Note: every value here is a machine-learned estimate of the named method's result; none was calculated or measured. Some random noise has been added.

ML-predicted r²SCAN segregation energy (minimum dopant energy over interface sites minus its energy within the semiconductor) for an interface between NiGe and Ge (001) containing a single F interstitial (remark: an idealized interface): -0.8 eV.
In the case of the B_Ge substitutional defect located at the Ge (001)/NiAs$_{2}$ (relaxed from COD 9012572) boundary (remark: an idealized interface), the best-site segregation energy from ML-predicted r²SCAN is -0.4 eV.
For a single Ru interstitial at the interface between NiGa and Si (001) (remark: an idealized interface), the segregation energy per atom (most stable interface position minus a position inside the semiconductor) expected from ML-predicted r²SCAN is about -3.0 eV.
Question: For substitutional P sitting between the Ti$_{3}$Cu$_{4}$ film and the SiGe (001) surface (remark: an idealized interface), what is the dopant segregation energy (positive if the dopant prefers the semiconductor interior to every interface site) in ML-predicted r²SCAN? Answer: -1.5 eV.
In this work, the dopant segregation energy (best interface site relative to the semiconductor interior, negative if the interface is preferred) for the BaGe$_{6}$/Si (001) heterointerface hosting the Li interstitial (remark: an idealized interface) at the ML-predicted r²SCAN level is -0.9 eV.
If ML-predicted r²SCAN is used for the Mg_Si substitutional defect at the Si (110) face beneath a layer of Nb$_{3}$Pt (relaxed from COD 1538015) (remark: an idealized interface), the resulting minimum segregation energy (interface minus semiconductor interior, at the most favourable site) is -2.9 eV.
At the ML-predicted r²SCAN level, the segregation energy (final minus initial energy as the dopant leaves the semiconductor interior for the best interface site) for a single Bi atom replacing Si at an interface site in the NbRh$_{3}$ (relaxed from COD 1539040)/Si (001) stack (remark: an idealized interface) is -1.2 eV.
Q: What is the ML-predicted r²SCAN interface segregation energy (lowest-energy interface site minus semiconductor bulk site) for a substitutional Bi atom sitting between the YRh$_{5}$ (relaxed from COD 1523668) film and the Si (110) surface (remark: an idealized interface)? A: about -0.98 eV.
In ML-predicted r²SCAN, the interface segregation energy (lowest-energy interface site minus semiconductor bulk site) associated with the WGe$_{2}$/Ge (111) heterointerface hosting the Co interstitial (remark: an idealized interface) is about -1.8 eV.
ML-predicted r²SCAN | Zn at an interstitial site at the boundary between Si (110) and a film of ZrSi$_{2}$ (C49) (remark: an idealized interface) | segregation energy | about -2.4 eV
Within the ML-predicted r²SCAN approximation, the dopant segregation energy (positive if the dopant prefers the semiconductor interior to every interface site) for B on a host lattice site at the plane of contact between W and Si (110) (remark: an idealized interface) takes the value -0.6 eV.
Estimated interface segregation energy (lowest-energy interface site minus semiconductor bulk site) for an interstitial Co atom at the junction of NiGe and Si (111) (remark: an idealized interface) (ML-predicted r²SCAN): -1.9 eV.
For the segregation energy for an extra Pt atom between lattice sites placed at the Sn (white tin)-on-Si (110) interface (remark: an idealized interface), the ML-predicted r²SCAN value is about -2.3 eV.
For the bulk-to-interface transfer energy (dopant energy at the best interface site minus that in the semiconductor) for O at an interstitial site where a-Al$_{0.8}$Y$_{0.2}$O$_{1.5}$ meets Ge (001) (remark: an idealized interface; a learned potential made the glass), the ML-predicted r²SCAN value is -0.3 eV.
Method: ML-predicted r²SCAN; property: segregation energy (minimum dopant energy over interface sites minus its energy within the semiconductor); structure: an interface between a-Ti$_{0.8}$B$_{0.2}$O$_{1.63}$N$_{0.18}$ and SiGe (001) containing one Sb atom in place of a host Si atom (remark: an idealized interface; a learned potential made the glass); value: -0.7 eV.
Evaluating the bulk-to-interface transfer energy (dopant energy at the best interface site minus that in the semiconductor) for an interface between Be$_{5}$Au and Si (001) containing S at an interstitial site (remark: an idealized interface) with ML-predicted r²SCAN gives -2.9 eV.
We report the ML-predicted r²SCAN bulk-to-interface segregation energy for N on the Si sublattice located at the Si (111)/TiCu$_{2}$Al boundary (remark: an idealized interface) as -3.20 eV.
